Machine-learned estimates follow: all values approximate what the named method would give, and none is a calculation or measurement. Some random noise has been added.

The estimated HSE value of the complex binding energy (positive if bound) for neutral defects for Bi on Ga's site next to interstitial B in zinc-blende GaP (F-43m) is 1.50 eV.
Here the bulk-to-interface transfer energy (dopant energy at the best interface site minus that in the semiconductor) for substitutional Te at the boundary between Si (001) and a film of LaSn3 (remark: an idealized interface) is given by estimated r²SCAN as -2.1 eV.
The estimated r²SCAN prediction for the dopant segregation energy of S substituting for Si where Pt2Ge (Fe2P type) meets Si (111) (remark: an idealized interface) is -1.8 eV.
For the B-O pair (Bᵢ–Oᵢ) in GaN, estimated HSE gives the binding energy (positive if they attract) (between neutral defects) as 4.0 eV.
[estimated r²SCAN] The bulk-to-interface transfer energy (dopant energy at the best interface site minus that in the semiconductor) for interstitial Na at the interface of Er5Si3 on Si (111) (remark: an idealized interface) is -1.8 eV.
Turning to an overlayer of Ir (001) on ReO3 (110) (rhenium trioxide type) with F at an areal density of 11.8 nm^-2 at the buried interface (remark: not checked against measurements), the estimated r²SCAN work of adhesion (energy per area to part the interface into relaxed surfaces, leaving the impurity where the energy is lower) amounts to 0.6 J/m^2.
In estimated r²SCAN, the relaxed film-substrate work of separation associated with a film of W (110) on N-terminated TaN (10-12) (tungsten carbide structure) with a sheet density of 1.1e15 P atoms per cm² at the interface (remark: not checked against measurements) is 1.2 J/m^2.
[estimated r²SCAN] The interface segregation energy for interstitial Zn at the junction of Cd and Si (001) (remark: an idealized interface) is -1.71 eV.
The short answer is that the estimated r²SCAN relaxed work of separation (impurity left on the energetically preferred surface) for the Ga (010)-on-ZrO2 (110) (polar orthorhombic hafnia structure) interface carrying a sheet density of 1.1e15 O atoms per cm² (remark: not checked against measurements) is 1.9 J/m^2.
With exchange and correlation described by estimated HSE, the binding energy E_b for neutral pair from neutral constituents (> 0 is attractive) for a complex of Cr at an interstitial site and a Mn substitutional on Zn in IGZO (P2/m, an ordered alloy) is 2.1 eV.
Entry for In (101) deposited over 8.9e14 atoms/cm² of Cl on VC (110) (rock salt type) (remark: this method has passed no lab check, and failed one on pairs that react): estimated r²SCAN+rVV10 impurity-modified work of separation = 0.58 J/m^2.
Estimated r²SCAN puts the segregation energy (negative when the best interface site is more stable than a site inside the semiconductor) for an interface between Er3Si5 and Ge (001) containing one C atom in an interstitial position (remark: an idealized interface) at about -3.2 eV.
Question: For the Mg_Si substitutional defect in the interfacial region of amorphous SixGe1−xO2 (x = 0.9)/Si (001) (remark: an idealized interface; a learned potential made the glass), what is the dopant segregation energy in estimated r²SCAN? Answer: -2.2 eV.
For the pair binding strength (energy by which the neutral pair lies below its separate neutral constituents) of the nearest-neighbour configuration of an extra Li atom on the monolayer and W at a site normally held by Mo in MoS2 monolayer, estimated HSE yields 1.8 eV.
For the relaxed separation work for the Nb (110)/HfSi (210) (FeB type) interface with C at 1/4 monolayer coverage (remark: not checked against measurements), the estimated r²SCAN value is 3.6 J/m^2.
Within estimated HSE, the binding energy (neutral pair from neutral constituents, positive = bound) for the B_Si-Nb_i associate in 3C-silicon carbide comes to about 3.22 eV.
